Surrogate-model predictions

## CuAu-I ordered InGaAs2 (P-4m2), nearest-neighbour configuration of C occupying one As site and Mn at a site normally held by Ga, an ordered alloy
surrogate HSE06 results
remark: shallow levels aren't counted
(-1/-2) level measured from the valence band maximum: 0.53 eV

## ZnS (F-43m), Be migration by the vacancy mechanism, zinc-blende, on Zn's site, paired with a vacancy of Zn, charge -2
ML-r2SCAN results
migration energy: 1.6 eV

## Al2O3 (R-3c), Fe migration by the interstitial mechanism, corundum, charge 0
ML-r2SCAN results
long-range migration barrier: 2.2 eV

## monoclinic HfO2 (P21/c), F replacing an O atom paired with a Co atom at an interstitial site
ML-estimated HSE06 results
energy lowering upon pairing, F_O(+1) + Co_i(+1) → F_O–Co_i(+2): -0.14 eV

## 3C-SiC (F-43m), complex of an Al_C substitution and P at a Si site
ML-predicted HSE06 results
E_B (neutral): 2.29 eV

## diamond (C), As-on-C substitution as a nearest neighbour of one La atom in place of a host C atom
ML-estimated HSE06 results
pair binding energy at total charge +2: 0.39 eV

## diamond cubic Si (Fd-3m), silver on the silicon site paired with a Ni_i interstitial
surrogate HSE06 results
binding energy for Ag_Si(-1) + Ni_i(0) → Ag_Si–Ni_i(-1): 0.9 eV

## hexagonal GaN, complex of a tungsten atom occupying a gallium site and an Y_Ga substitution
ML-estimated HSE06 results
binding energy of the complex formed via W_Ga(0) + Y_Ga(0) → W_Ga–Y_Ga(0): 0.22 eV

## HfZrO4 (Pc), first-neighbour pair formed by Y at a site normally held by Hf and a single Hf interstitial, an ordered alloy
estimated HSE06 results
remark: shallow levels aren't counted
E(+1/0) − E_VBM: 4.58 eV

## BeO, Y_Be-V_Be pair in charge state -1, wurtzite
ML-estimated r2SCAN results
migration barrier: 2.48 eV

## bixbyite Sc2O3, Be on interstitial sites [+2]
estimated r2SCAN results
diffusion barrier: 1.91 eV

## zinc-blende GaSb (F-43m), 1NN complex of an extra N atom between lattice sites with the Sb vacancy
estimated HSE06 results
remark: shallow levels aren't counted
E_C − ε(0/-2): 0.08 eV